ML-r²SCAN+rVV10 gives Na3LaBi2S6 [C2/m] a directionally averaged lattice thermal conductivity κ<sub>l</sub> at 300 K for a monoisotopic composition (Peierls–Boltzmann equation, r2SCAN) of 1.4 W/mK.

ML-r²SCAN+U predicts that orthorhombic zinc cobalt gallium oxide (ZnCoGaO<sub>4</sub>) [Imma] (T = 300 K) has a lattice contribution to thermal conductivity in the isotopically pure limit of 36 W/mK.